orthorhombic ordered SrMg0.5Zn0.5Ag [Ibam]
functional: ML-r²SCAN
highest plasma frequency: 4.76 eV

trigonal Ba16MgInSn4 [P3]
functional: ML-r²SCAN
highest plasma frequency: 0.84 eV